Wherever a method is named below, the value is a machine-learned estimate of what it would give, not a calculation or measurement. Some random noise has been added.

The short answer is that the ML-estimated HSE06 neutral-pair binding energy for an extra Pt atom between lattice sites and a single Cu interstitial on neighbouring sites in Ge (Fd-3m) is 0.9 eV.
The value we adopt for the ML-estimated HSE06 binding energy (energy released when two neutral defects form a neutral pair) of an extra Cu atom between lattice sites immediately neighbouring substitutional Te on the Si site in silicon is -0.03 eV.
ML-estimated HSE06 predicts the defect-defect binding energy for a substitutional Hf atom adjacent to the Re-on-Si substitution in Si (remark: all defects neutral) to be 1.66 eV.
The value we adopt for the ML-estimated HSE06 pair binding energy (energy of the isolated neutral defects minus that of the neutral pair) of Pd at a site normally held by Ge adjacent to one In atom in place of a host Ge atom in SiGe, ordered as zinc blende (the real alloy is random) is 0.35 eV.
Estimated total complex binding energy (summed formation energies of the neutral constituents minus that of the neutral cluster) for a dopant-vacancy complex of composition Te3BeV in silicon (ML-estimated HSE06): 10.3 eV.
The table lists the ML-estimated HSE06 pair binding energy (neutral charge states, negative if unbound) for the 1NN complex of Sc at an interstitial site with the Cu_Ge substitutional defect in SiGe as about 2.2 eV.
Q: What is the ML-estimated HSE06 pairing energy (isolated neutral defects minus neutral pair, positive if bound) for Li at an interstitial site paired with a single Cu interstitial at nearest-neighbour distance in SiGe, ordered as zinc blende (the real alloy is random)? A: about 0.71 eV.
With the ML-estimated HSE06 functional, the association energy (energy released on pairing, with all species neutral) for the nearest-neighbour pair of interstitial Pt and Y occupying one Ge site in SiGe, ordered as zinc blende (the real alloy is random) works out to about 3.05 eV.
The ML-estimated HSE06 result for the interstitial-to-cluster binding energy of the vacancy-centred S3V cluster in Ge after capturing Pt at an interstitial site (remark: all defects neutral) is 1.75 eV.
According to ML-estimated HSE06, the binding energy (energy released when two neutral defects form a neutral pair) for Si (Fd-3m) with the Ti interstitial sitting right next to interstitial Na equals 0.6 eV.
Within the ML-estimated HSE06 approximation, the binding energy of the added interstitial for the complex formed when the Al_i defect joins a vacancy whose nearest neighbours include two N in Ge (remark: all defects neutral) takes the value 4.9 eV.
The value we adopt for the ML-estimated HSE06 interstitial binding energy (relative to the existing neutral cluster and a distant neutral interstitial, positive if bound) of one Ag atom in an interstitial position attached to the Bi4V cluster in silicon is 0.63 eV.
The table lists the ML-estimated HSE06 defect-pair binding energy for the Al interstitial directly beside one Mn atom in an interstitial position in germanium (remark: all defects neutral) as 1.76 eV.
